Task: estimate the ML-r²SCAN+U result for RbBa2VMoO8 [P21/c].
Answer: bulk modulus 42.3 GPa

Task: estimate the ML-r2SCAN result for orthorhombic Sr2PdHfO6 [Pmc21].
Answer: bulk modulus 165 GPa

Task: estimate the ML-r2SCAN result for tetragonal Pt7RhY2 [I4/mmm].
Answer: bulk modulus 192 GPa

Q: What does ML-r2SCAN give for monoclinic Zr2Ni2P3 [C2/m]?
A: The bulk modulus is 157 GPa.

Q: What does ML-r2SCAN give for orthorhombic CaMg5Pd2 [Immm]?
A: The bulk modulus is 49.6 GPa.

Task: estimate the ML-r2SCAN result for La2Pt3AuGa4 [P-4m2].
Answer: bulk modulus 121 GPa

Task: estimate the ML-r²SCAN+rVV10 result for monoclinic Co2Mn3S8 [Cm].
Answer: bulk modulus 59 GPa

Task: estimate the ML-r2SCAN result for trigonal RbTl3(SeO4)2 [P-3m1].
Answer: bulk modulus 28.3 GPa

Task: estimate the ML-r2SCAN result for cubic PdPt6Ni [Fm-3m].
Answer: bulk modulus 251 GPa

Q: What does ML-r²SCAN+rVV10 give for monoclinic CdSO4·H2O [P21/c]?
A: The bulk modulus is 49.5 GPa.

Q: What does ML-r²SCAN+rVV10 give for monoclinic Be6Zn2O [P21/c]?
A: The bulk modulus is 117 GPa.

Task: estimate the ML-r²SCAN+rVV10 result for NaGdSi2Te2O12 [P-1].
Answer: bulk modulus 111 GPa

Task: estimate the ML-r2SCAN result for NaAg2Bi3S3Cl6 [Pmc21].
Answer: bulk modulus 30.5 GPa

Task: estimate the ML-r2SCAN result for orthorhombic TiBi4RuO10 [Cmc21].
Answer: bulk modulus 72 GPa

Task: estimate the ML-r²SCAN+rVV10 result for Ni2InGeO6 [P1].
Answer: bulk modulus 204 GPa

Q: What does ML-r2SCAN give for monoclinic MgIr3Al2 [C2/m]?
A: The bulk modulus is 215 GPa.

Q: What does ML-r2SCAN give for orthorhombic AlZr3SnSiSe3 [Pmn21]?
A: The bulk modulus is 106 GPa.

Q: What does ML-r2SCAN give for CuPdHg6 [P-1]?
A: The bulk modulus is 45.2 GPa.

Q: What does ML-r2SCAN give for tetragonal LiZrSb [P4/nmm]?
A: The bulk modulus is 66 GPa.

Task: estimate the ML-r2SCAN result for tetragonal Na3Ni16As3Ir9 [P-4m2].
Answer: bulk modulus 153 GPa

Q: What does ML-r²SCAN+rVV10 give for rhombohedral Rb2Ba3Ni18 [R-3m]?
A: The bulk modulus is 56 GPa.

Q: What does ML-r²SCAN+rVV10 give for rhombohedral Zn3Al2S6 [R3]?
A: The bulk modulus is 56 GPa.

Task: estimate the ML-r²SCAN+U result for MgFeGaSb3O8 [Cm].
Answer: bulk modulus 71 GPa

Q: What does ML-r²SCAN+U give for monoclinic Ba3LaV4O12 [Pm]?
A: The bulk modulus is 157 GPa.

Task: estimate the ML-r2SCAN result for tetragonal YSc5In4 [P4/mmm].
Answer: bulk modulus 65 GPa

Q: What does ML-PBEsol give for ScMgCo4B4 [P21/m]?
A: The bulk modulus is 198 GPa.

Task: estimate the ML-r2SCAN result for rhombohedral CaIn2Ge2Se2 [R-3m].
Answer: bulk modulus 48.9 GPa

Task: estimate the ML-r2SCAN result for tetragonal LiV4AlSn2 [I4/mcm].
Answer: bulk modulus 88 GPa

Task: estimate the ML-r2SCAN result for monoclinic Ce8ThC2N4F6 [C2/m].
Answer: bulk modulus 96 GPa

Task: estimate the ML-r2SCAN result for rhombohedral Y3Mg6Ti2Ir2 [R3].
Answer: bulk modulus 63 GPa

Task: estimate the ML-r2SCAN result for hexagonal Zr3NbBe2B6 [P6/mmm].
Answer: bulk modulus 222 GPa

Task: estimate the ML-r2SCAN result for tetragonal TiCo6Si [P4/mmm].
Answer: bulk modulus 194 GPa